Estimated by a model fitted to DFT

At the ML-r2SCAN+rVV10 level, AgMg(110) on MgTiO3(10−14) (ilmenite structure) (remark: this method failed a lab check: a work of adhesion's change between two substrates) shows a W_sep of 0.82 J m⁻².